# Predictions of a model fitted to DFT for materials that may not exist

ML-r2SCAN+rVV10 run on CuAl2(101) on top of Ba3Nb2O8(01-12) (remark: this method failed a lab check) finished: work of separation = 0.97 J/m²
ML-HSE06 run on Sc2NiO4 (Imma), Sc on Ni's site (remark: further charges may be stable) finished: transition level above valence band (0/-1) = 4.04 eV
ML-HSE06+SOC run on GaP/In0.4375Al0.375Ga0.1875As grown on Ge(110) (remark: this method failed a lab check) finished: hole barrier from the first layer into the second = -0.34 eV
ML-HSE06 run on Ag2PO2(AsO4) (P-1), F on O's site (remark: further charges may be stable) finished: transition level above valence band (+1/0) = 2.04 eV
ML-r2SCAN with hybrid band edges run on amorphous Nb0.9Si0.1O2.45/Ge (remark: a learned potential made the glass; this method failed a lab check) finished: electron barrier = 1.07 eV
ML-r2SCAN run on BeFe3 (#123) finished: energy of formation = 0.03 eV/atom
ML-r2SCAN run on B3Zr3N5 (#8) finished: energy of formation = -1.43 eV/atom
ML-r2SCAN run on CsY3Ru8Ge4Si2As2 (#123) finished: plasma frequency = 3.08 eV
ML-HSE06 run on amorphous Si0.64Ta0.36O1.18N0.67 (remark: a learned potential made the glass) finished: predicted gap with tail states = 3.26 eV
ML-r2SCAN run on Ni2In2Ga (#71) finished: plasma frequency = 6.16 eV
ML-r2SCAN+rVV10 run on K2In4WO10 (Pc), (010) surface finished: surface energy = 1.12 J/m2
ML-r2SCAN+rVV10 run on Pt(111)/Al-terminated Ti3AlC2(0001) interface (remark: this method failed a lab check) finished: work of separation = 4.85 J/m²